Machine-learning estimates, not calculations

Crystal; Space group; System; Method; Remark; Result
4H-SiC; P63mc; substitutional Be on the Si sublattice paired with Zn on the C site; ML-predicted HSE06; -; defect-pair binding energy for Be_Si(-2) + Zn_C(0) → Be_Si–Zn_C(-2) 1.4 eV
monoclinic HfO2; P21/c; Ca-on-Hf substitution with P at a site normally held by O as its nearest neighbour; ML-estimated HSE06; shallow levels aren't counted; transition level above valence band (-1/-3) 3.21 eV
baddeleyite (ZrO2); -; complex of a F_i interstitial and a nickel atom at an interstitial site; ML-predicted HSE06; -; fixed-charge binding energy for F_i(0) + Ni_i(+3) → F_i–Ni_i(+3) 0.34 eV
diamond cubic Si; -; missing Si atom paired with a Cr interstitial; surrogate HSE06; -; binding energy (Fermi level at mid-gap) 2.3 eV
α-quartz SiO2; -; Te_O with a neighbouring V_O with charge +2; ML-estimated r2SCAN; -; migration barrier 3.93 eV
wurtzite ZnO; P63mc; complex of a single Zr atom replacing Zn and Sc on the Zn sublattice at nearest-neighbour separation; estimated HSE06; -; binding energy of the neutral pair -0.84 eV
zinc-blende GaP; -; lithium substituting for gallium beside beryllium on the gallium site; surrogate HSE06; -; charge-conserving binding energy for Be_Ga(-1) + Li_Ga(0) + h⁺ → Be_Ga–Li_Ga(0) 0.38 eV
α-Al2O3; -; Ti replacing an Al atom beside a Sn atom occupying an Al site; ML-estimated HSE06; -; pair binding energy at total charge +1 0.09 eV